Approximate values from a learned model for possibly hypothetical materials (not first-principles results).

ML-r2SCAN with HSE06's shift run on melt-quenched amorphous TiNbWOx (Ti:Nb:W = 53:35:12) (remark: a learned potential made the glass; this method failed a lab check) finished: n at 633 nm = 2.262
ML-r2SCAN+U shifted to the HSE06 gap run on Mn4Ba9Sb2O21 in Pmmm finished: direct absorption coefficient at 589 nm = 0.1 per μm